compound & space group & case & theory & remark & result \\
\hline
AgScSeS & P21, #4 & calculated at 300 K & ML-r²SCAN & - & κ_lat without phonon-isotope scattering 1.00 W/(m K) \\
Al32As8P23N(001) & P-42m, #111 & - & ML-r²SCAN & - & specific surface energy 1.32 J m-2 \\
TiFe2 & Fd-3m & (311) surface & ML-r²SCAN & - & oxygen adsorption energy calculated with the r²SCAN functional -2.87 eV \\
IrGe on 6H-SiC(000-1) & - & - & ML-r²SCAN & - & interface energy 1.23 J m-2 \\
NaPtGaO4 & Imma & - & ML-r²SCAN & - & hole effective mass 2.34 m₀ \\
BaCaCuO3 & C2/m & Mg on Cu's site & ML-HSE & further charges may be stable & (1+/0) donor level above the valence band 1.42 eV \\
AuPd2F11 & Ibam, #72 & - & ML-r2SCAN+rVV10 & - & hole effective mass 9.8 m₀ \\
NbAg3S4(010) & Pcca, #54 & from the bulk band edges & ML-HSE & - & ionization potential 6.32 eV \\
Ta2Ti4Zn5O18 & R-3, #148 & - & ML-r²SCAN & - & bulk elastic modulus 197 GPa \\
Rh(001) on top of SrF2(110) & - & - & ML-r2SCAN+rVV10 with HSE06 band edges & - & electron barrier height 4.15 eV \\
InPdSr3 & C2/m, #12 & - & ML-r²SCAN & - & unscreened plasma frequency 2.38 eV \\
Ru3CaSr5H18 & Imm2, #44 & - & ML-r²SCAN & - & hole effective mass 20.4 m₀ \\
cubic SrSe(100) deposited on cubic LaP(100) & - & - & ML-r2SCAN+rVV10 with HSE06 band edges & - & ΔE_v (SrSe relative to LaP) -1.37 eV \\
LuNi2Sn & Fm-3m & - & ML-r²SCAN & - & bulk elastic modulus 130 GPa \\
Ca3AsP & P21/c, #14 & - & ML-r²SCAN & - & average LTC at 300 K excluding isotope scattering, from r2SCAN Boltzmann transport calculations 2.02 W/(m K) \\
Ni8Mg3Ca8Ba & I4/mmm, #139 & - & ML-r²SCAN & - & formation energy per atom -0.05 eV/atom \\
CdTe (2L) & - & - & ML-r2SCAN+rVV10 & this method failed a lab check & work of separation 0.273 J m-2 \\
MgCa2Se3 & Immm, #71 & temperature: 300 & ML-r2SCAN+rVV10 & - & average LTC at 300 K excluding isotope scattering, from r2SCAN Boltzmann transport calculations 5.2 W/(m K) \\
HgGeO3 & P63cm & (0001) surface & ML-r2SCAN+U & - & ionization potential 6.57 eV \\
Bi3S4Br & C2/m, #12 & - & ML-r2SCAN+rVV10 & - & hole effective mass 1.01 m₀ \\
Pd9Ga8ScTh6 & Cmcm, #63 & - & ML-r²SCAN & - & bulk elastic modulus 118 GPa \\
Ag2Eu3 & P4/mbm, #127 & - & ML-r²SCAN & - & predicted electronic band gap 0.00 eV \\
ordered In0.75Ga1.25S3 & Ia-3d, #230 & - & ML-G0W0 with spin-orbit coupling & - & predicted electronic band gap 2.49 eV \\
BiSn2SbF10 & R3m, #160 & - & ML-r2SCAN+rVV10 & - & bulk elastic modulus 24.1 GPa \\